Learned estimates of DFT results (not simulated directly)

Within ML-r2SCAN, La3RhPd2InSn2 (#25) is found to have a plasma frequency of 2.83 eV.
Li11Ga4C24 (P-3m1) was studied in ML-r2SCAN+rVV10, where its plasma frequency equals 3.84 eV.
Ti6CP2 (#12) was studied in ML-r2SCAN, where its plasma frequency equals 2.90 eV.
UGaZn (#189) was studied in ML-r2SCAN, where its plasma frequency equals 1.42 eV.